Rough figures, taken from calculations and perturbed at random.

Approximate HSE | Ar hopping between interstitial positions in zinc-blende ZnTe (charge state 0) | ΔE_m for 3D migration | 1.09 eV
With the approximate r²SCAN functional, the ΔE_m for 3D migration for Pt hopping between interstitial positions in ordered zinc-blende GaInAs2 (charge state 0) works out to about 0.89 eV.
If you need the migration barrier within the (1 0 0) plane for Br hopping between interstitial positions in monoclinic HfO2 (charge state +1), approximate r²SCAN gives about 2.3 eV.
The approximate r²SCAN ΔE_m for 3D migration for Ta-vacancy-assisted migration of Ta-site Zn in rock-salt TaC (remark: The lowest form has the vacancy as far from the guest as the definition allows, so they may repel, and be kept together only by the definition) is about 4.31 eV.
The approximate r²SCAN ΔE_m for 3D migration for Sn hopping between interstitial positions in bixbyite In2O3 (charge state +4) (remark: In r2SCAN a form with the displaced host atom further from the guest, or the host further rearranged, lies up to 0.9 eV below the lowest compact form; The r2SCAN search in 320 sites also met a path whose top is at only about 1.4 eV; The lowest form's or the saddle's largest moves, in the smaller cell and then in HSE06, add up to over 0.8 Å, so HSE06's value is less sure) is 1.68 eV.
Density functional theory with approximate r²SCAN puts the migration barrier within the (0 0 1) plane for Cr hopping between interstitial positions in wurtzite BeO (charge state +3, unpaired electrons: 3) at about 1.44 eV.
For Cu hopping between interstitial positions in wurtzite GaN (charge state +1), approximate HSE gives the migration barrier within the (0 0 1) plane as 0.30 eV.
Approximate r²SCAN predicts the ΔE_m for 3D migration for Fe hopping between interstitial positions in rhombohedral AlLaO3 (charge state 0) (remark: At the highest saddle the closed shell isn't the lowest electronic state; If the spin changes on the way, to 2 unpaired electrons, the barrier in r2SCAN could be as low as 1.96 eV; If the spin changes on the way, to 2 unpaired electrons, the barrier in HSE06 could be as low as 1.80 eV) to be about 2.2 eV.
We consider Ga-vacancy-assisted migration of Ga-site In in β-Ga2O3 (charge state -3) (remark: The r2SCAN search in the smaller supercell gave a path whose top lies 0.4 eV above this path's highest saddle in that same cell), for which the approximate r²SCAN migration barrier height along [0 1 0] is 1.43 eV.
The approximate HSE data give the ΔE_m for 3D migration for K migration by the interstitial mechanism in MgO (Fm-3m, rock-salt, charge +1) (remark: The lowest form's or the saddle's largest moves, in the smaller cell and then in HSE06, add up to over 0.8 Å, so HSE06's value is less sure) as about 1.4 eV.
Estimated migration barrier height along [0 0 1] for Ta migration by the vacancy mechanism in TiO2 (P42/mnm, rutile, on Ti's site, paired with a vacancy of Ti, charge -3) (approximate r²SCAN): about 2.15 eV.
Turning to He hopping between interstitial positions in corundum Al2O3 (charge state 0), the approximate HSE ΔE_m for 3D migration amounts to 2.43 eV.
Property: migration barrier height along [1 0 0]; system: Fe hopping between interstitial positions in ordered ferroelectric ZrHfO4 (charge state 0, unpaired electrons: 2); approximate r²SCAN value: 1.76 eV.
The short answer is that the approximate HSE ΔE_m for 3D migration for As migration by the vacancy mechanism in Ge (Fd-3m, diamond-cubic, on Ge's site, paired with a vacancy of Ge, charge -2, unpaired electrons: 1) (remark: At the lowest form or the saddle a carrier is only weakly bound, and spreads over much of the supercell; The program warned of excitonic_instability at the lowest form or on the highest hop, so an electronic state may not be the lowest) is 0.1 eV.
We report the approximate HSE ΔE_m for 3D migration for P-vacancy-assisted migration of P-site S in zinc-blende InP (charge state 0) as about 1.89 eV.
The table lists the approximate r²SCAN ΔE_m for 3D migration for Ga migration by the interstitial mechanism in MgO (Fm-3m, rock-salt, charge +3) as 0.5 eV.
The entry for Ti migration by the interstitial mechanism in GeO2 (P42/mnm, rutile, charge +2) (remark: At the highest saddle the closed shell isn't the lowest electronic state) records the approximate r²SCAN migration barrier height along [0 0 1] as 2.14 eV.
If you need the migration barrier height along [0 0 1] for F hopping between interstitial positions in orthorhombic Si2N2O (charge state -1), approximate HSE gives about 0.81 eV.
